# ML estimates for materials that may not exist (not simulated directly)

Crystal  Symmetry  System  Method  Remark  Result
cubic ScS (100)/hexagonal InGaO3 (11-20) interface  -  -  ML-r2SCAN+rVV10 with HSE06 band edges  this method failed a lab check  barrier height ΦBn -0.31 eV
magnesium sulfide  P6_3mc  sulfur diffusion via vacancies, ion charge: -2, path: the easiest  ML-r2SCAN on a learned potential's paths  -  E_mig 1.31 eV